To the reader: each result here is what a machine-learned model estimates the named functional would give, not a calculation or measurement. Some random noise has been added.

We consider a single Se atom replacing Si at the buried interface of Pt2Si-covered Si(110) (remark: an idealized interface), for which the surrogate r2SCAN dopant segregation energy is about -2.0 eV.
Property: bulk-to-interface transfer energy (dopant energy at the best interface site minus that in the semiconductor); system: the amorphous Al0.6Hf0.4O1.7/SiGe(001) interface with B on the Si sublattice (remark: an idealized interface; a learned potential made the glass); surrogate r2SCAN value: -0.5 eV.
System: the VRh (relaxed from COD 1523175)/Si(001) heterointerface hosting the Mg-on-Si substitution (remark: an idealized interface); functional: surrogate r2SCAN; solute segregation energy (energy with the dopant at its preferred interface site less that with it in the semiconductor): -2.86 eV.
In the surrogate r2SCAN description of Mn at an interstitial site at the buried interface of VSi2-covered Ge(111) (remark: an idealized interface), the solute segregation energy (energy with the dopant at its preferred interface site less that with it in the semiconductor) is about -3.93 eV.
We report the surrogate r2SCAN interfacial dopant segregation energy for a single Cr interstitial sitting between the amorphous Hf0.7Ga0.3O1.85 film and the SiGe3(001) surface (remark: an idealized interface; a learned potential made the glass) as -0.51 eV.
The surrogate r2SCAN functional places the segregation energy (minimum dopant energy over interface sites minus its energy within the semiconductor) for a single B atom replacing Si at the junction of amorphous HfO2 and Si(001) (remark: an idealized interface; a learned potential made the glass) at about -0.19 eV.
